Surrogate-model predictions

Within surrogate HSE06, P on Si's site next to interstitial Co in 4H-SiC (space group P63mc) is found to have a binding energy (positive if they attract) (P_Si(+1) + Co_i(-1) → P_Si–Co_i(0)) of 0.84 eV.

Barium replacing hafnium adjacent to phosphorus replacing oxygen in monoclinic hafnium dioxide was studied in estimated HSE06, where its binding energy (positive if they attract) (between neutral defects) equals 3.97 eV.